At the ML-r2SCAN+rVV10 level, glassy Ta-C-H (26 at.% C and 11 at.% H, balance Ta, 2.453 g/cm3) (remark: a learned potential made the glass) shows a formation energy of -0.07 eV/atom. At the ML-r²SCAN level, orthorhombic Mg$_{3}$TiSn$_{3}$Ru$_{2}$ (Pmmm) shows an estimated band gap of 0.00 eV. According to ML-r2SCAN+rVV10, rhombohedral K$_{5}$Bi$_{4}$InSe$_{2}$S$_{8}$ (R$\bar{3}$m) has an electron effective mass of 0.32 electron masses. According to ML-r²SCAN, the tetragonal MnMo$_{4}$Au$_{3}$(411) surface (I4/mcm) has a surface energy of 1.86 J/m². According to ML-r2SCAN+rVV10, Ba2CuSnS5 (Cmc21) has an estimated band gap of 0.00 eV. According to ML-r²SCAN, orthorhombic Ti$_{7}$Ge (Ama2) has a formation energy of -0.18 eV per atom. At the ML-r²SCAN level, glassy silicon gallium hafnium germanium oxide (Si$_{0.34}$Ga$_{0.29}$Hf$_{0.27}$Ge$_{0.1}$O$_{1.855}$) (remark: a learned potential made the glass) shows a static dielectric constant of 9.0. According to ML-r2SCAN with HSE06 band edges, a fluorine substitutional on oxygen (FO) in monoclinic Sr$_{4}$O(SeO$_{3}$)Se$_{2}$ (Pm) (remark: further charges may be stable) has a transition level above valence band (+1/0) of 1.32 eV.